Estimated by a model fitted to DFT

beta-Ga2O3 [C2/m], Hf on Ga's site next to Si on Ga's site / estimated HSE06 hybrid DFT / complex binding energy (energy released on pairing) for neutral pair from neutral constituents: -0.28 eV
zinc-blende GaAs [F-43m], As on Ga's site next to In on Ga's site / estimated HSE06 hybrid DFT / complex binding energy (energy released on pairing) for As$_{\mathrm{Ga}}^{0}$ + In$_{\mathrm{Ga}}^{0}$ -> (As$_{\mathrm{Ga}}$–In$_{\mathrm{Ga}}$)$^{0}$: 0.08 eV
alpha-quartz GeO$_2$ [P3$_1$21], Al at the Ge position paired with Zn at the Ge position / ML-estimated HSE06 hybrid DFT / complex binding energy (energy released on pairing) for Al$_{\mathrm{Ge}}^{+}$ + Zn$_{\mathrm{Ge}}^{+}$ -> (Al$_{\mathrm{Ge}}$–Zn$_{\mathrm{Ge}}$)$^{2+}$: 0.77 eV
zinc-blende ZnS [F-43m], Cl at the S position paired with P at the S position / surrogate HSE06 hybrid DFT / complex binding energy (energy released on pairing) for E$_F$ at midgap: 0.5 eV